Estimates for ideal, clean interfaces

| Compound | Functional | Remark | W_sep [J m⁻²] |
|---|---|---|---|
| cubic C(100) deposited on orthorhombic K2Se3(010) | ML-predicted r2SCAN+rVV10 | - | 2.6 |
| cubic BP(110) deposited on trigonal Si3N4(10-10) | ML-predicted r2SCAN+rVV10 | - | 3.18 |
| Ce(001)–SrF2(111) (fluorite structure) interface | ML-predicted r2SCAN+rVV10 | this method failed a lab check: a work of adhesion's change between two substrates | 0.71 |
| cubic NbO(100) deposited on cubic CsH(100) | ML-predicted r2SCAN+rVV10 | this method failed a lab check: work of separation | 0.84 |
| Ca(001)–Pd2Si(10−11) (Fe2P structure) interface | ML-predicted r2SCAN+rVV10 | this method has passed no lab check, and failed one on pairs that react | 2.61 |
| tetragonal Zr3Te(100) deposited on hexagonal Hf(10-11) | ML-predicted r2SCAN+rVV10 | - | 2.95 |
| P63/mmc Ti(0001) on P6/mmm YCu5(10-10) | ML-predicted r2SCAN+rVV10 | - | 3.58 |
| P6/mmm YCu5(0001) on Im-3m Li(111) | ML-predicted r2SCAN+rVV10 | - | 2.33 |